| formula | space group | case | theory | remark | result |
|---|---|---|---|---|---|
| rhombohedral Al2Ge2NiPt8Sr3 | R-3m, rhombohedral | - | ML-DFT (r2SCAN) | - | Im ε_inter at ħω = 0.5 eV 68 |
| Li(110)/B-terminated aluminium diboride-structured AlB2(0001) | - | - | ML-r²SCAN+rVV10 | this method failed a lab check | angle of contact 2 degrees |
| V3MoRu | C2/m | - | ML-DFT (r2SCAN) | - | hyperbolic bandwidth 0.00 eV |
| tetragonal BaN2W2 | I4/mmm, tetragonal | - | ML-DFT (r2SCAN) | - | max. plasma freq. 4.0 eV |
| amorphous Ni53N29Zr12B6 | - | - | ML-DFT (r2SCAN) | a learned potential made the glass | average bond length 2.40 Å |
| K4Rb2Si9Ir3O27 | P63/m | - | ML-DFT (r2SCAN) | - | longitudinal sound velocity vL 5.2 km s⁻¹ |
| ZrRh6Zn5 | Cmmm | - | ML-DFT (r2SCAN) | - | visible transmittance T_vis at a film thickness of 10 nm 23 % |
| In2RhSi | R3m | - | ML-r²SCAN+rVV10 | - | hyperbolic bandwidth 0.00 eV |
| monoclinic O2PSc3 | C2/c, monoclinic | - | ML-r²SCAN+rVV10 | - | Im ε_inter at ħω = 3 eV 3.7 |
| orthorhombic potassium triniobate | Cmcm, orthorhombic | - | ML-DFT (r2SCAN) | - | band center of the strongest IR absorption 491 1/cm |
| tetragonal MnO6PbSn | P42nm, tetragonal | - | ML-r²SCAN+U | - | predicted volumetric deformation potential of the energy gap -8.0 eV |
| monoclinic Mg5V2 | C2/m, monoclinic | neutral Mg vacancy (Vac_Mg), at the Mg-rich extreme | ML-DFT (r2SCAN) | - | net moment change 0.1 μB |